- Sr₂Li₁₄Al₃Cu₂Sb₃O₂₂ in Imm2: ML-GW (G0W0 from r2SCAN) estimated band gap 2.9 eV
- Zr₄GeSi₃ in Pm: ML-HSE estimated band gap 0.0 eV
- FrNiCl3 in P63/mmc: ML-HSE estimated band gap 4.5 eV
- Cs₂Mg₂Tl₉I₁₇ in R3̄c: ML-HSE estimated band gap 3.1 eV
- Li2ScO2F in Pmmn: ML-HSE estimated band gap 6.2 eV
- Ba₂CdMg₃F₁₂ in P4bm: ML-HSE estimated band gap 7.5 eV
- Ba₈Mn₈O₂₁ in Pm: ML-HSE estimated band gap 2.9 eV
- TaCo₄Te₄W in R3̄m: ML-HSE estimated band gap 0.0 eV
- BaCr(AsO₄)₂ in C2/c: ML-HSE estimated band gap 2.5 eV
- BaMgBe₂H₈ in P6₃/mmc: ML-HSE estimated band gap 4.7 eV
- Cs₇NaBr₈ in P3₂21: ML-DD-r2SCANH with spin-orbit coupling estimated band gap 7.2 eV
- Y₂NiZnC in Pnnm: ML-HSE estimated band gap 0.0 eV